ML-PBEsol predicts that a neutral Sc vacancy in ScPt2In [P63/mmc] (Sc-rich) has an E_f of 4.16 eV.

ML-r2SCAN predicts that ScMoP2 [P63/mmc] has an estimated band gap E_g of 0.00 eV.

ML-r2SCAN with hybrid band edges predicts that amorphous Si0.6Ti0.4O1.71N0.19 deposited on GaN (remark: a learned potential made the glass; this method failed a lab check) has a conduction band offset (insulator relative to the semiconductor) of 1.73 eV.

ML-RPBE gives the (010) surface of La3ZnN [Pnma] an energy of sulfur adsorption with the revised Perdew–Burke–Ernzerhof (RPBE) functional of -3.18 eV.